Output of a DFT surrogate for real and hypothetical materials

NOBrF4 in I4cm / ML-r²SCAN+rVV10 / estimated band gap volume deformation potential 0.22 eV
CdGaAsS in R3m, rhombohedral / ML-r2SCAN / estimated band gap volume deformation potential -4.97 eV
Sr3TeSe2 in P-3m1, trigonal / ML-r²SCAN+rVV10 / estimated band gap volume deformation potential 2.46 eV
C16H14FeN6O4 in P-1 / ML-r²SCAN+rVV10 / estimated band gap volume deformation potential 0.31 eV
NaTcO4 in I41/a / ML-r2SCAN / estimated band gap volume deformation potential 1.66 eV
Zn2CrPN4 in Pmn21, orthorhombic / ML-r2SCAN / estimated band gap volume deformation potential -1.76 eV
Cd5SnGe2S4O5 in I-4m2, tetragonal / ML-r2SCAN / estimated band gap volume deformation potential -0.55 eV
Sr3TlCoO6 in R-3c, rhombohedral / ML-r²SCAN+U / estimated band gap volume deformation potential -2.34 eV
Cu3Ti(AsO4)4 in Pm, monoclinic / ML-r2SCAN / estimated band gap volume deformation potential 0.11 eV
Cs2Mn(SeO3)2 in R-3m, rhombohedral / ML-r²SCAN+U / estimated band gap volume deformation potential 3.52 eV
Ba10Sb3WN6 in P2, monoclinic / ML-r2SCAN / estimated band gap volume deformation potential 0.15 eV
MgRu(AlO3)2 in R-3 / ML-r2SCAN / estimated band gap volume deformation potential 0.18 eV